| Formula | Symmetry | Case | Functional | Result |
|---|---|---|---|---|
| monoclinic Mn4Fe3NiP4 | Pm, No. 6 | - | ML-r²SCAN | modulus of rigidity (G) 88 GPa |
| HfWNi | Cmcm | (001) surface | ML-r²SCAN | electron work function 4.38 eV |